Q: What does ML-r2SCAN meta-GGA give for Cs2MgAu2H (P4/mbm)?
A: The phonon-limited resistivity at 300 K is 50 μΩ cm.